{"formula": "BiOCl monolayer contacted by CuZn(110)", "xc": "ML-r²SCAN+rVV10 with HSE06 band edges", "remark": "this method failed a lab check", "electron Schottky barrier [eV]": -0.1}
{"formula": "P42/mnm TaO2(110) on Fdd2 Au2O3(100)", "xc": "ML-r²SCAN+rVV10 with HSE06 band edges", "remark": "this method failed a lab check", "electron Schottky barrier [eV]": 1.3}
{"formula": "Ca4As2O", "sg": "I4/mmm", "case": "Ca self-interstitial (Ca_i), at the chemical potential limit most favorable to the defect", "xc": "ML-r²SCAN+rVV10 with HSE06 band edges", "remark": "further charges may be stable", "formation energy for EF in the middle of the band gap [eV]": 0.9}
{"formula": "Ba2Mn2O5", "sg": "P2/c", "case": "N dopant on an O site (NO)", "xc": "ML-DFT-HSE06", "remark": "further charges may be stable", "trap level Et − Ev (0/−) [eV]": 1.7}
{"formula": "Sr4CdTe4S", "sg": "R3m", "xc": "ML-HSE06+D3", "E_f [eV atom⁻¹]": -1.7}
{"formula": "Ca3NiON2", "sg": "P4/mmm", "xc": "ML-DFT-r2SCAN", "hole mass [m_e]": 1.6}
{"formula": "Be(0001) on zircon-structured HfSiO4(101)", "xc": "ML-r²SCAN+rVV10", "remark": "this method failed a lab check", "interface separation energy [J m⁻²]": 1.0}
{"formula": "MgBa2S3", "sg": "Cc", "case": "O on S's site", "xc": "an ML model of the study of a defect (r²SCAN, against HSE06's band edges, with one trapped carrier's self-interaction removed)", "remark": "further charges may be stable", "defect formation energy at mid-gap under the most favorable growth conditions [eV]": 1.1}
{"formula": "ScTaMn3Cu2O12", "sg": "P213", "xc": "ML-r²SCAN+U", "remark": "without LO-TO splitting", "maximum zone-center phonon frequency (no LO-TO splitting) [1/cm]": 773}
{"formula": "Ni6O", "sg": "P-31c", "xc": "ML-DFT-r2SCAN", "electrical resistivity at 300 K [μΩ·cm]": 33}
{"formula": "(100) ScIn2B4SbO12 surface", "sg": "P21/c", "xc": "ML-RPBE", "adsorption energy of atomic oxygen at the GGA-RPBE level [eV]": 2.8}
{"formula": "SrW2N2", "sg": "P-3m1", "xc": "ML-DFT-r2SCAN", "estimated band gap Eg [eV]": 0.0}